Q: What does ML-r2SCAN+rVV10 give for I41/amd MoB(001) on I-42d CuInTe2(110) (remark: this method failed a lab check)?
A: The separation work is 1.33 J/m2.

Q: What does ML-r2SCAN+rVV10 give for orthorhombic AgCuS(110)/cubic HfW2(111) (remark: this method failed a lab check)?
A: The separation work is 3.54 J/m2.

Q: What does ML-DFT-r2SCAN give for HfCoSi(112) [Pnma]?
A: The work function Φ is 4.28 eV.

Task: estimate the ML-DFT-r2SCAN result for a single Ir ↔ Mo site swap in MoIr3 [Fm-3m] (charge: 0).
Answer: site-exchange energy for two neighboring atoms 1.21 eV

Q: What does ML-r2SCAN+rVV10 give for BiRu2O5 [P2/m]?
A: The intraband plasma frequency is 2.05 eV.

Task: estimate the ML-r2SCAN+rVV10 result for Mg2Ag2P6O19(11-1) [C2].
Answer: IP 7.78 eV

Task: estimate the ML-r2SCAN+rVV10 result for CsNaUTe3 [Cmcm].
Answer: effective mass (holes) 3.8 m0

Q: What does ML-r2SCAN+rVV10 with HSE06 band edges give for the perovskite GdScO3(001)/orthorhombic GeS(100) heterojunction (remark: 4f levels left out)?
A: The valence band offset (GdScO3 relative to GeS) is -2.30 eV.

Task: estimate the ML-DFT-r2SCAN result for Sb6Ru2Hg [Immm].
Answer: K_0 93 GPa

Q: What does ML-DFT-r2SCAN give for La2Mn2Ni15(10-11) [R-3m]?
A: The work function Φ is 3.53 eV.

Task: estimate the ML-DFT-r2SCAN result for a RuSn electrode on amorphous Al2O3 (remark: a learned potential made the glass; this method failed a lab check).
Answer: effective work function 4.41 eV

Q: What does ML-r2SCAN+rVV10 give for Ga2AlS4 [P-1]?
A: The K_0 is 37.5 GPa.

Q: What does ML-r2SCAN+rVV10 give for Ni(001) on LaInO3(001) (orthorhombic perovskite structure) (remark: this method failed a lab check)?
A: The ideal work of separation (W_sep) is 2.14 J/m2.

Task: estimate the ML-DFT-r2SCAN result for ThSi2(10-10) [P6222].
Answer: work function Φ 3.79 eV

Task: estimate the ML-DFT-r2SCAN result for Sc2Ti5WN8(110) [C2/m].
Answer: surface energy 1.84 J/m2

Q: What does ML-r2SCAN+rVV10 give for amorphous 82ZnO·12SiO2·6SnO2 (remark: a learned potential made the glass)?
A: The ΔE_form is -1.81 eV/atom.

Q: What does ML-r2SCAN+rVV10 give for amorphous 65.4HfO2·16.7Nb2O5·6.8Ta2O5·11.1SiO2 (remark: a learned potential made the glass)?
A: The ΔE_form is -3.32 eV/atom.

Q: What does ML-RPBE give for the (103) surface of ThRh2Ge2 [I4/mmm]?
A: The DFT (RPBE) adsorption energy for O* is -1.20 eV.

Task: estimate the ML-DFT-r2SCAN result for SrLi2Se2(103) [I41/amd].
Answer: surface energy 0.44 J/m2

Q: What does ML-r2SCAN+rVV10 with HSE06 band edges give for C2/m MgV2O6(10-1) on P63/mmc BaAgSb(10-10)?
A: The valence band offset (MgV2O6 relative to BaAgSb) is -3.97 eV.

Task: estimate the ML-DFT-r2SCAN result for Mg2Si3Zn [Cmmm].
Answer: estimated VBM–CBM gap 0.00 eV

Q: What does ML-DFT-r2SCAN give for Ba3Mn7B2 [R-3m]?
A: The intraband plasma frequency is 1.59 eV.

Task: estimate the ML-DFT-r2SCAN result for Sc2GaAlC(021) [Cm].
Answer: work function Φ 3.61 eV

Task: estimate the ML-RPBE result for Zr2Ga3Si(0001) [P63/mmc].
Answer: DFT (RPBE) adsorption energy for N* -0.66 eV

Q: What does ML-r2SCAN+rVV10 give for BiOBr monolayer in contact with AuAl2(111)?
A: The unrelaxed work of separation W_sep is 0.33 J/m2.

Q: What does ML-r2SCAN0 give for ZnF2 [P21/c]?
A: The ΔH_f is -2.69 eV/atom.

Task: estimate the ML-DFT-r2SCAN result for Sr3Zn23O14(010) [Cmc21].
Answer: E_ads of NH3 (r2SCAN) -1.13 eV

Q: What does ML-r2SCAN+rVV10 give for C24H48N2O2 [P-1]?
A: The electron effective mass is 5.4 m0.

Q: What does ML-DFT-r2SCAN give for LaRuF6(1-10) [P-1] (from the bulk band edges)?
A: The IP is 6.05 eV.

Task: estimate the ML-r2SCAN+D4 result for HgBeS2 [Cm].
Answer: directionally averaged lattice thermal conductivity κ_l at 300 K for a monoisotopic composition (Peierls–Boltzmann equation, r2SCAN) 1.93 W/(m K)

Task: estimate the ML-r2SCAN+rVV10 result for orthorhombic ScSi(001)/monoclinic Al2O3(100) (remark: this method failed a lab check).
Answer: separation work 0.63 J/m2

Task: estimate the ML-DFT-r2SCAN result for a Ru3Al electrode on amorphous SiO2 (remark: a learned potential made the glass; this method failed a lab check).
Answer: effective work function 4.34 eV